# Machine-learning estimates for possibly hypothetical materials (not first-principles results)

[ML-r2SCAN+rVV10] Re(0001) bonded to SiO2(001) (α-cristobalite structure) (remark: this method failed a lab check): work of separation W_sep = 2.30 J/m2
[ML-r2SCAN+rVV10] Au(111) bonded to Ti2N(101) (anti-rutile type) (remark: this method failed a lab check): work of separation W_sep = 3.07 J/m2
[ML-r2SCAN+rVV10] K(110) on La2SiO5(100) (X1 oxyorthosilicate structure) (remark: this method failed a lab check): work of separation W_sep = 0.53 J/m2
[ML-r2SCAN+rVV10] AgMg(110) on Y2Si2O7(110) (thortveitite structure) (remark: this method failed a lab check): work of separation W_sep = 0.88 J/m2
[ML-r2SCAN+rVV10] Rh(111) on SrSnO3(001) (orthorhombic perovskite structure) (remark: this method failed a lab check): work of separation W_sep = 1.92 J/m2
[ML-r2SCAN+rVV10] Zr(0001) on ZrO2(−111) (baddeleyite structure) (remark: this method failed a lab check): work of separation W_sep = 2.34 J/m2
[ML-r2SCAN+rVV10] CuAu(101) bonded to PbF2(110) (fluorite type) (remark: this method failed a lab check): work of separation W_sep = 0.52 J/m2
[ML-r2SCAN+rVV10] Sn(100) bonded to B-terminated AlB2(0001) (aluminium diboride type) (remark: this method failed a lab check): work of separation W_sep = 1.39 J/m2
[ML-r2SCAN+rVV10] Cu(111) on MoB(110) (α-MoB structure) (remark: this method failed a lab check): work of separation W_sep = 3.41 J/m2
[ML-r2SCAN+rVV10] Cu(001) bonded to MgSiN2(100) (β-NaFeO2 type) (remark: this method failed a lab check): work of separation W_sep = 1.93 J/m2
[ML-r2SCAN+rVV10] Zn(0001) bonded to PbF2(110) (fluorite type) (remark: this method failed a lab check): work of separation W_sep = 0.40 J/m2
[ML-r2SCAN+rVV10] Sn(100) bonded to LiF(110) (rock salt type) (remark: this method failed a lab check): work of separation W_sep = 0.34 J/m2